Estimated by a model fitted to DFT

Compound	Space group	Case	Theory	Result
monoclinic HfO2	P21/c	Be replacing a Hf atom paired with a Sn_Hf substitution	ML-estimated HSE06	binding energy of the pair in charge state +2 0.38 eV
SiC	F-43m	Bi substituting Si and migrating via a Si vacancy with charge +2, 3C	ML-predicted HSE06	activation energy for migration 7.33 eV